formula & space group & case & theory & work function [eV] \\
\hline
InZn$_{3}$Pd$_{2}$ & P6/mmm, hexagonal & (0001) surface & ML-r²SCAN & 4.27 \\
Au$_{5}$Ga$_{4}$Al$_{2}$Mg$_{5}$La$_{2}$ & P1, triclinic & (001) surface & ML-r²SCAN & 3.73 \\